According to ML-HSE06, O on Mg's site in BaMg3O4 (Pmmn) (remark: further charges may be stable) has a (0/−) charge transition level above the VBM of 1.96 eV.
According to ML-HSE06, a Ge-on-N antisite defect in BeGeN2 (Pna21, no. 33) (remark: further charges may be stable) has a (0/−) charge transition level above the VBM of 3.06 eV.